Surrogate-model predictions

YCo5(11-21) grown on Al(110) was studied in ML-estimated r²SCAN+rVV10, where its work of separation W_sep equals 3.7 J m-2.